Values estimated by a neural network for materials that may not exist:

Calculations on tetragonal Na4OI2(001) grown on cubic Co2MnSi(111), fit 4 with ML-r²SCAN+rVV10 (remark: this method failed a lab check) yield an interface separation energy of 0.8 J m⁻².